These calculated values have been blurred a little, so none is exact

approximate HSE06 predicts that a nearest-neighbor pair of Mg in place of one Ga atom and substitutional Li on the Ga sublattice in hexagonal GaN has a transition level above valence band (-1/-2) of 1.06 eV.
approximate HSE06 predicts that the N_O-N_O pair in monoclinic ZrO2 (P21/c) has a (+3/+2) level measured from the valence band maximum of 2.1 eV.
approximate HSE06 predicts that La on Hf's site next to N on O's site in HfZrO4 (Pc) (an ordered alloy) (remark: La_Hf–N_O(+4) has rearranged away from the named sites; La_Hf–N_O(+4) may not be converged) has a transition level above valence band (+4/+2) of 0.76 eV.
approximate HSE06 gives an extra, interstitial Cu atom beside Mg substituting for Hf in monoclinic HfO2 a ε(+2/+1) referenced to the valence band edge of 0.49 eV.
approximate HSE06 predicts that one Ti atom in place of a host Al atom in the first coordination shell of the La-on-Al substitution in sapphire (Al2O3) has a (+1/0) level measured from the valence band maximum of 4.48 eV.
approximate HSE06 predicts that one Al atom in place of a host Y atom immediately neighbouring the Ca_Y substitutional defect in bixbyite Y2O3 has a thermodynamic charge transition level (0/-1) from the valence band of 1.5 eV.
approximate HSE06 gives the Li interstitial directly beside C occupying one O site in alpha-quartz SiO2 (P3221) an energy of the 0/-1 transition above the valence band top of 4.02 eV.
approximate HSE06 gives a nearest-neighbor pair of Si replacing a Ga atom and an O atom occupying an As site in zinc-blende GaAs (remark: O_As–Si_Ga(-2) has rearranged away from the named sites) a (0/-2) level measured from the valence band maximum of 0.94 eV.
approximate HSE06 predicts that one Hf atom in place of a host Ga atom paired with N on the O sublattice at nearest-neighbour distance in β-Ga2O3 (C2/m) has a transition level above valence band (+1/0) of 1.54 eV.
approximate HSE06 gives the first-neighbour pair formed by a single O vacancy and the O monovacancy in hexagonal La2O3 (P-3m1) a thermodynamic charge transition level (+2/+1) from the valence band of 4.15 eV.
approximate HSE06 predicts that a H interstitial beside Ti substituting for Mg in MgO (Fm-3m) has a (+2/+1) level measured from the valence band maximum of 3.62 eV.
approximate HSE06 gives the Ga_Si-C_i complex in silicon a transition level above valence band (0/-1) of 0.33 eV.